Estimated by a model fitted to DFT

[ML-predicted r2SCAN+rVV10] Pnma Mg₂SiO₄(010) with a Cmcm YSi(010) overlayer (remark: this method failed a lab check: work of separation): work of separation = 1.61 J m-2
[ML-predicted r2SCAN+rVV10] Fd3̄m MgCu₂(100) with a P4/mmm NbRu(110) overlayer: work of separation = 3.36 J m-2
[ML-predicted r2SCAN+rVV10] Fd3̄m Si(111) with a C2/m TaSb₂(001) overlayer (remark: this method failed a lab check: work of separation): work of separation = 3.09 J m-2
[ML-predicted r2SCAN+rVV10] R-3 MgPSe3(0001) on P21/m PbTi3O7(001): work of separation = 0.4 J m-2